Rough figures, taken from calculations and perturbed at random

[approximate HSE06] zinc-blende CdTe (space group F-43m), first-neighbour pair formed by the Ag-on-Cd substitution and As on the Te sublattice (remark: the host may rearrange around Ag_Cd–As_Te(0)): transition level above valence band (+2/0) = -0.16 eV
[approximate r2SCAN] Al2O3 (space group R-3c), migration of interstitial tantalum, corundum, charge +5 (remark: 1 of the search's elastic bands or relaxations gave no result, which could hide a lower path; In r2SCAN a form with the displaced host atom further from the guest, or the host further rearranged, lies up to 0.3 eV below the lowest compact form): migration enthalpy (along [0 0 1]) = 4.76 eV
[approximate r2SCAN] Y2O3, Sb on interstitial sites carrying total charge +5, bixbyite (remark: r2SCAN's barrier changed by -0.42 eV from the smaller supercell to the larger, so it may not be converged in the cell's size; In r2SCAN a form with the displaced host atom further from the guest, or the host further rearranged, lies up to 0.3 eV below the lowest compact form): rate-limiting migration barrier (in all three dimensions) = 1.38 eV
[approximate HSE06] β-Si3N4, Al on Si's site next to interstitial O: association energy for Al_Si(0) + O_i(0) → Al_Si–O_i(0) = 0.61 eV
[approximate r2SCAN] Ag (space group Fm-3m), interstitial carbon diffusion, fcc: kinetic barrier to long-range diffusion (in all three dimensions) = 1.12 eV
[approximate HSE06] monoclinic ZrO2, interstitial F next to interstitial H (remark: F_i–H_i can rearrange into a lower defect): transition level above valence band (0/-2) = 4.18 eV
[approximate HSE06] c-Si, S on Si's site next to interstitial O: ε(+1/0) referenced to the valence band edge = 1.2 eV
[approximate HSE06] Hf0.5Zr0.5O2 in hafnia's polar orthorhombic form, with Hf and Zr in alternate (001) planes, Mg at a site normally held by Hf paired with the Sr-on-Hf substitution at nearest-neighbour distance (remark: the host may rearrange around Mg_Hf(0)): binding energy (positive if they attract) (between neutral defects) = 1.28 eV